At the ML-DFT (r2SCAN) level, the (110) surface of AgGaSnS4 (I-4) shows a surface energy γ of 0.52 J/m2.